compound, symmetry, functional, remark, predicted band gap Eg [eV]
BaCa2ThO5, Immm, ML-HSE06, -, 4.53
LiGa7O2N6, Pnn2, ML-HSE06, -, 3.07
Mg3Al2As4, P-3m1, ML-HSEsol, -, 0.75
P3TaO10, Pc, ML-HSE06, -, 5.31
LiTiMnV2F18, P21, ML-HSE06, -, 3.18
NdAg16Ga8Al7Te32, I-4, ML-HSEsol, 4f levels left out, 1.59
Ca2La2O5, Cc, ML-GW (G₀W₀@r2SCAN), -, 5.85
KBaVO4, Pnma, ML-G0W0 with spin-orbit coupling, -, 6.62
Na3GdI3Br3, R3, ML-HSE06, -, 4.31
ZrSn3O8, P-421m, ML-HSE06, -, 3.50
Sc3InCrS7, P1, ML-HSE06, -, 1.57
La5AuS4, Immm, ML-HSE06, -, 0.00
Mg3SnTe4, P-1, ML-HSE06, -, 1.09
Ba2SrCaMo4O16, P21, ML-HSE06, -, 5.35
Y3ScO6, Ia-3, ML-HSE06, -, 5.30
YbBrCl2, C2/m, ML-HSE06, -, 3.13